B3 Mo1 P4 Sb3 Si2 (R3m) / ML-DFT (r2SCAN) / predicted band gap 0.11 eV
Mn₃Sr on an Al₂O₃ substrate / ML-DFT (r2SCAN) (remark: a learned potential made the glass; this method failed a lab check) / effective work function of the metal on the dielectric 3.27 eV
Co3 Ir1 Pd4 (P4mm) / ML-DFT (r2SCAN) / predicted band gap 0.00 eV
Ag2 Al1 Mg1 Sr1 (I4̄m2) / ML-DFT (r2SCAN) / compression modulus 52 GPa